Machine-learning estimates, not calculations

According to ML-estimated r2SCAN+rVV10, P-3m1 TiSe2(0001) on Pnma PtGe(101) has a work of separation of 0.82 J/m².

At the ML-estimated r2SCAN+rVV10 level, a film of hexagonal Cd (0001) on rhombohedral Ni3S2 (10-11) shows a work of separation of 0.97 J/m².

At the ML-estimated r2SCAN+rVV10 level, P21/m Ta2Se3(10-1) on I41md NbP(001) shows a work of separation of 2.47 J/m².

According to ML-estimated r2SCAN+rVV10, P63/mmc MoTe2(0001) on R-3m KPrS2(0001) has a work of separation of 0.23 J/m².

According to ML-estimated r2SCAN+rVV10, the Sr (001)/NbSi2 (11−21) interface (remark: this method has passed no lab check, and failed one on pairs that react) has a work of separation of 1.62 J/m².

At the ML-estimated r2SCAN+rVV10 level, Fm-3m NiSi2(110) on P63/mmc LiO(11-20) (remark: this method failed a lab check: work of separation) shows a work of separation of 1.05 J/m².

At the ML-estimated r2SCAN+rVV10 level, a film of tetragonal Ta2Ni (110) on rhombohedral CaPdF6 (11-20) (remark: this method failed a lab check: work of separation) shows a work of separation of 5.5 J/m².

According to ML-estimated r2SCAN+rVV10, Pm-3m YAg(111) on P63/mmc Cd(0001) has a work of separation of 1.95 J/m².